Rough figures, taken from calculations and perturbed at random.

In the approximate r2SCAN meta-GGA description of the La-Ca pair (LaZr–CaZr) in monoclinic ZrO<sub>2</sub>, the minimum computed energy of the pair at 4.56 Å relative to the pair at its shortest separation (total charge -3) is 0.1 eV.
Result for the In<sub>0.25</sub>Ga<sub>0.75</sub>As/GaAs(001) heterojunction with an interfacial Cu interstitial (1.56×10¹⁴ cm⁻²), approximate HSE06 hybrid DFT level, segregation energy from bulk In<sub>0.25</sub>Ga<sub>0.75</sub>As: about 0.2 eV.
Applied to a crystalline W<sub>3</sub>ZrN<sub>4</sub> electrode on a-HfO<sub>2</sub>, with 2 interfacial O atoms per nm² (remark: a learned potential made the glass), approximate r2SCAN meta-GGA gives the unrelaxed W<sub>sep</sub> as 2.12 J/m2.
Based on approximate HSE06 + SOC, the E<sub>v</sub>(Al<sub>0.9375</sub>Ga<sub>0.0625</sub>As) - E<sub>v</sub>(In<sub>0.3125</sub>Al<sub>0.625</sub>Ga<sub>0.0625</sub>As) for the Al<sub>0.9375</sub>Ga<sub>0.0625</sub>As/In<sub>0.3125</sub>Al<sub>0.625</sub>Ga<sub>0.0625</sub>As heterojunction grown on Al<sub>0.9375</sub>Ga<sub>0.0625</sub>As(001) is estimated at about -0.43 eV.
The approximate HSE06 hybrid DFT prediction for the transition level ε(0/1-) measured down from the CBM of the Li-Ca pair (LiGa–CaGa) in beta-Ga<sub>2</sub>O<sub>3</sub> (C2/m) is about 2.50 eV.
Note on the W-N pair (WHf–NO) in HfZrO<sub>4</sub> (Pc, chemically ordered alloy) (remark: some electrons of N_O–W_Hf(-4) may be the host's own; some electrons of N_O–W_Hf(-5) may be the host's own; N_O–W_Hf(-5) may not be converged; a level of N_O–W_Hf may be missing): transition level ε(4-/5-) measured from the VBM with approximate PBE0 is 6.1 eV.
The grain-boundary segregation free energy ΔG<sub>seg</sub> that approximate r2SCAN meta-GGA assigns to a solid solution of fluorine in palladium at a temperature of 700 K is about -0.7 eV.
With approximate r²SCAN+rVV10 with HSE06 band edges, the p-type SBH for a bcc Cr (110)/t-HfO<sub>2</sub> (100) Schottky contact (remark: this method failed a lab check: a barrier's change between two metals on one substrate) is about 5.3 eV.
With exchange and correlation described by approximate r2SCAN meta-GGA, the E<sub>mig</sub> along [1 0 1] for diffusion of interstitial Ti in ZrO<sub>2</sub> (P2<sub>1</sub>/c, monoclinic, doubly positive) (remark: If the spin changes on the way, to 2 unpaired electrons, the barrier in HSE06 could be as low as 2.35 eV) is 2.59 eV.
Approximate r2SCAN meta-GGA | Bi in place of N at the interface of In0.25Ga0.75N on GaN(0001) (2.85×10¹⁴ per cm²) | segregation energy from bulk GaN | -0.63 eV
